crystal, symmetry, theory, vibrational Helmholtz free energy at 100 K [meV/atom]
SnKAs, "P63mc, no. 186", ML-r2SCAN+rVV10, 15.6
CdCaKBr5, "C2/c, no. 15", ML-r2SCAN+rVV10, 8.1
Sn4Ga3Al6Sr10P21, "R3, no. 146", ML-r2SCAN+rVV10, 35.3
Lu3B4Sn2, P-62m, ML-r²SCAN, 53.7
MoMg3O6, "P21/c, no. 14", ML-r²SCAN, 70.7
Cs2PbNiN6O12, "Fm-3, no. 202", ML-r2SCAN+U, 80.2
Ba3MoNb2O9, P-3m1, ML-r2SCAN+U, 54.1
Al8FeCu3O16, "P-4m2, no. 115", ML-r2SCAN+U, 80.4
ScB4O9H3, "P-1, no. 2", ML-r2SCAN+rVV10, 152.3
LiGd2Ta2In2O11, Pm, ML-r²SCAN, 57.6
Ra3Cr2MoO9, P63/mmc, ML-r2SCAN+U, 57.5
BaCu2S2, Pnma, ML-r²SCAN, 22.9
CeNaS2, "R-3m, no. 166", ML-r2SCAN+rVV10, 27.1
RuBa3CaO6, "P1, no. 1", ML-r²SCAN, 45.9
Nd2SrO4, "Pnma, no. 62", ML-r²SCAN, 44.4
Co3Eu2LaF17, "Cm, no. 8", ML-r2SCAN+U, 43.5
CaKB5O9, "P21/c, no. 14", ML-r²SCAN, 114.0
NdCsO2, "R-3m, no. 166", ML-r²SCAN, 33.5
SnLa2S4, "C2/m, no. 12", ML-r2SCAN+rVV10, 22.4
Ba3CoRhO6, P-1, ML-r2SCAN+U, 45.3
Nd3Al5O12, Ia-3d, ML-r²SCAN, 76.3
Ag3FeNaO7, "P21, no. 4", ML-r2SCAN+rVV10, 57.0
SrCa7SiSn7N16, "Pbca, no. 61", ML-r²SCAN, 61.8
K5La4C4O16F, P-1, ML-r²SCAN, 75.8